Learned estimates of DFT results for known or invented materials (not first-principles results)

Calculations on Te diffusing interstitially in MgCa2SrTe4 [R-3m, No. 166] (path: the easiest) with ML-HSE06 on a learned potential's paths yield a migration barrier of 0.24 eV.

Calculations on S diffusing interstitially in Sb2S3 [C2/m, No. 12] (path: the easiest) with ML-HSE06 on a learned potential's paths yield a migration barrier of 0.57 eV.

Calculations on Li migration by the interstitial mechanism in Li2ReBiO6 [R3] (charge: 1, path: the easiest) with ML-r2SCAN on a learned potential's paths yield a migration barrier of 0.47 eV.

Calculations on Si migration by the vacancy mechanism in ZrSi [Pnma] (path: the easiest) with ML-r2SCAN on a learned potential's paths yield a migration barrier of 0.93 eV.

Calculations on Cu diffusing interstitially in Sn4Cu2Zr3La6 [P4/mbm, No. 127] (path: the easiest) with ML-r2SCAN on a learned potential's paths yield a migration barrier of 0.58 eV.

Calculations on Rh migration by the vacancy mechanism in Sm2MnRhO6 [P-1] (charge: 2, path: the easiest) with ML-r2SCAN+U on a learned potential's paths yield a migration barrier of 2.59 eV.

With ML-HSE06 on a learned potential's paths, we obtain for In diffusion via vacancies in ordered In0.75Al0.25Sb [P-43m, No. 215] (ion charge: 3, path: the easiest) a migration barrier of 1.47 eV.

With ML-HSE06 on a learned potential's paths, we obtain for B migration by the vacancy mechanism in YAlB2O6 [C2/c] (charge: 3, path: the easiest) a migration barrier of 2.17 eV.

With ML-r2SCAN+rVV10 on a learned potential's paths, we obtain for Mn diffusion via vacancies in MnTe [P21, No. 4] (ion charge: 2, path: the easiest) a migration barrier of 0.64 eV.

Calculations on Ga diffusion via vacancies in Ga5Mo [P6322, No. 182] (path: the easiest) with ML-r2SCAN on a learned potential's paths yield a migration barrier of 0.41 eV.

Calculations on Cd diffusion via vacancies in V2Cd2O7 [P-1, No. 2] (ion charge: 2, path: the easiest) with ML-r2SCAN on a learned potential's paths yield a migration barrier of 1.03 eV.

With ML-r2SCAN on a learned potential's paths, we obtain for Te diffusion via vacancies in YTe [Fm-3m, No. 225] (path: the easiest) a migration barrier of 1.37 eV.

Calculations on Mo diffusion via vacancies in MoLi3NaSe5 [P1, No. 1] (ion charge: 1, path: the easiest) with ML-HSE06 on a learned potential's paths yield a migration barrier of 1.07 eV.

With ML-HSE06 on a learned potential's paths, we obtain for Te migration by the vacancy mechanism in LiAsTe2 [C2/m] (charge: 3, path: the easiest) a migration barrier of 0.62 eV.

Calculations on Ag diffusing interstitially in HgAgSF [Pmma, No. 51] (ion charge: 1, path: the easiest) with ML-HSE06 on a learned potential's paths yield a migration barrier of 0.01 eV.

With ML-r2SCAN+rVV10 on a learned potential's paths, we obtain for Ca diffusing interstitially in Ti3Ca2O8 [C2/c, No. 15] (ion charge: 2, path: the easiest) a migration barrier of 0.93 eV.

Calculations on Be diffusing interstitially in BeSe [F-43m, No. 216] (ion charge: 2, path: the easiest) with ML-HSE06 on a learned potential's paths yield a migration barrier of 0.57 eV.

Calculations on Cl diffusion via vacancies in PdNiCl6 [R-3, No. 148] (ion charge: -1, path: the easiest) with ML-r2SCAN+U on a learned potential's paths yield a migration barrier of 1.00 eV.

With ML-HSE06 on a learned potential's paths, we obtain for Li migration by the vacancy mechanism in LiVGe2O6 [C2/c] (charge: 1, path: the easiest) a migration barrier of 1.40 eV.

With ML-r2SCAN on a learned potential's paths, we obtain for Ga diffusing interstitially in ordered GaSb0.25P0.75 [P-43m, No. 215] (ion charge: 3, path: the easiest) a migration barrier of 0.65 eV.

Calculations on O diffusion via vacancies in CaCoO2 [R-3m, No. 166] (path: the easiest) with ML-r2SCAN+U on a learned potential's paths yield a migration barrier of 1.34 eV.

With ML-r2SCAN on a learned potential's paths, we obtain for Ca migration by the vacancy mechanism in CaPdGeO5 [P-1] (charge: 2, path: the easiest) a migration barrier of 2.40 eV.

With ML-r2SCAN+rVV10 on a learned potential's paths, we obtain for Sb migration by the interstitial mechanism in In4Ga4Sb7As [P4/n] (path: the easiest) a migration barrier of 0.41 eV.

With ML-r2SCAN on a learned potential's paths, we obtain for Cd diffusing interstitially in CdS [P63mc, No. 186] (ion charge: 2, path: the easiest) a migration barrier of 0.49 eV.